Estimated by a model fitted to DFT

{"formula": "monoclinic HfO2", "sg": "P21/c", "case": "Mo on Hf's site next to Te on O's site", "xc": "estimated DFT-HSE06", "E_bind (positive if bound) for Mo_Hf[2+] + Te_O[4+] ⇌ (Mo_Hf-Te_O)[6+] [eV]": -1.31}
{"formula": "zinc-blende ZnSe", "sg": "F-43m", "case": "O on Se's site next to W on Zn's site", "xc": "ML-DFT-HSE06", "E_bind (positive if bound) for O_Se[0] + W_Zn[2+] ⇌ (O_Se-W_Zn)[2+] [eV]": 0.29}